# Predictions of a model fitted to DFT for possibly hypothetical materials (not first-principles results)

Crystal, Theory, Remark, Work of separation [J/m²]
Cr(110)/BaO-terminated BaZrO3(001), ML-r2SCAN+rVV10, this method failed a lab check, 1.0